Surrogate-model predictions

Task: estimate the surrogate HSE06 hybrid DFT result for Pd on Si's site next to Sb on Si's site in diamond cubic Si (space group Fd-3m) (remark: shallow levels aren't counted).
Answer: (0/−1) charge transition level above the VBM 1.01 eV

Task: estimate the surrogate HSE06 hybrid DFT result for a Sr_Hf-Te_O pair in monoclinic HfO2 (remark: shallow levels aren't counted).
Answer: (+2/0) charge transition level above the VBM 1.88 eV

Task: estimate the surrogate HSE06 hybrid DFT result for a Sn_Si-Zr_Si pair in 4H-SiC.
Answer: pairing energy (energy cost of separating the pair) for Sn_Si^0 + Zr_Si^0 -> (Sn_Si-Zr_Si)^0 -0.08 eV

Q: What does estimated HSE06 hybrid DFT give for an In_Ga-Y_Ga pair in β-Ga2O3 (space group C2/m, monoclinic)?
A: The pairing energy (energy cost of separating the pair) for neutral defects is -0.02 eV.

Task: estimate the ML-HSE06 hybrid DFT result for a B_Mg-Ni_i pair in rock-salt MgO (remark: shallow levels aren't counted).
Answer: (+1/0) charge transition level above the VBM 5.57 eV

Task: estimate the estimated HSE06 hybrid DFT result for Mg on Ge's site next to Te on Ge's site in diamond-cubic Ge (space group Fd-3m).
Answer: pairing energy (energy cost of separating the pair) for Fermi level at the conduction band minimum 1.54 eV

Q: What does surrogate r2SCAN meta-GGA give for V_Cd-mediated Sn_Cd diffusion in CdTe (space group F-43m, cubic) (zinc-blende, q=-2)?
A: The migration barrier is 1.35 eV.

Task: estimate the surrogate HSE06 hybrid DFT result for a S_N-Cr_i pair in cubic BN.
Answer: pairing energy (energy cost of separating the pair) for neutral defects 1.89 eV